Estimated by a model fitted to DFT

LaS (100) with a NiSi (001) overlayer | estimated r²SCAN+rVV10 | work per unit area to separate the interface into two free surfaces: 1.77 J m-2
ZrN (100) with a TaMoN (001) overlayer | estimated r²SCAN+rVV10 | work per unit area to separate the interface into two free surfaces: 1.56 J m-2
SiS2 (110) with a Hf3Te2 (001) overlayer | estimated r²SCAN+rVV10 (remark: this method failed a lab check: work of separation) | work per unit area to separate the interface into two free surfaces: 0.2 J m-2
P6222 NbSi2(0001) on R-3m KLaS2(0001) | estimated r²SCAN+rVV10 (remark: this method failed a lab check: work of separation) | work per unit area to separate the interface into two free surfaces: 0.3 J m-2
P42/n Nb3Si(110) on Fd-3m Fe3O4(111) | estimated r²SCAN+rVV10 | work per unit area to separate the interface into two free surfaces: 3.32 J m-2
I4/mmm Pa(101) on P-3m1 Pr2O3(0001) | estimated r²SCAN+rVV10 (remark: this method failed a lab check: work of separation) | work per unit area to separate the interface into two free surfaces: 2.44 J m-2
Cu2ZnGeTe4 (001) with a Ni3P (100) overlayer | estimated r²SCAN+rVV10 (remark: this method failed a lab check: work of separation) | work per unit area to separate the interface into two free surfaces: 2.21 J m-2
CoB (210) with a RhTe (10-10) overlayer | estimated r²SCAN+rVV10 | work per unit area to separate the interface into two free surfaces: 1.74 J m-2
Fm-3m NbN(100) on Cmcm TiSi2(021) | estimated r²SCAN+rVV10 | work per unit area to separate the interface into two free surfaces: 1.72 J m-2
ZrC (100) with a TaN (10-10) (P-62m) overlayer | estimated r²SCAN+rVV10 | work per unit area to separate the interface into two free surfaces: 2.69 J m-2
MgF2 (110) with a LaMg2 (100) overlayer | estimated r²SCAN+rVV10 (remark: this method failed a lab check: work of separation) | work per unit area to separate the interface into two free surfaces: 0.87 J m-2
Co2MnSi (110) with a ZrGe2 (010) overlayer | estimated r²SCAN+rVV10 | work per unit area to separate the interface into two free surfaces: 3.27 J m-2
HfRu (100) with an YCu5 (10-10) overlayer | estimated r²SCAN+rVV10 | work per unit area to separate the interface into two free surfaces: 4.2 J m-2
NbP (001) with a Ti2O3 (11-20) overlayer | estimated r²SCAN+rVV10 | work per unit area to separate the interface into two free surfaces: 2.98 J m-2
P63/mmc Cd(10-11) on P63/mmc AgAlO2(10-10) | estimated r²SCAN+rVV10 (remark: this method failed a lab check: work of separation) | work per unit area to separate the interface into two free surfaces: 0.89 J m-2
KMgF3 (110)/Al3Sc (111) interface | estimated r²SCAN+rVV10 (remark: this method failed a lab check: a work of adhesion's change between two substrates) | reversible work per unit area to separate the interface into two free surfaces: 0.54 J m-2
Ir (111) with a LaRh (010) overlayer | estimated r²SCAN+rVV10 | work per unit area to separate the interface into two free surfaces: 3.3 J m-2
Fm-3m Ar(100) on P-3m1 Ge2As2Te5(0001) | estimated r²SCAN+rVV10 | work per unit area to separate the interface into two free surfaces: 0.16 J m-2
Ac (100) with a BiTi8O7 (010) overlayer | estimated r²SCAN+rVV10 | work per unit area to separate the interface into two free surfaces: 1.9 J m-2
Li (110) with a PrB6 (111) overlayer | estimated r²SCAN+rVV10 | work per unit area to separate the interface into two free surfaces: 1.56 J m-2
P63/mmc TaS2(0001) on Pm-3m BaMoO3(100) | estimated r²SCAN+rVV10 | work per unit area to separate the interface into two free surfaces: 1.71 J m-2
CaHI (001) with an Ir2Si (001) overlayer | estimated r²SCAN+rVV10 (remark: this method failed a lab check: work of separation) | work per unit area to separate the interface into two free surfaces: 0.45 J m-2
ZnCr2O4 (100) with a HoHg (100) overlayer | estimated r²SCAN+rVV10 (remark: this method failed a lab check: work of separation) | work per unit area to separate the interface into two free surfaces: 3.89 J m-2
R-3m B(10-11) on I-42d SiO2(101) | estimated r²SCAN+rVV10 | work per unit area to separate the interface into two free surfaces: 3.18 J m-2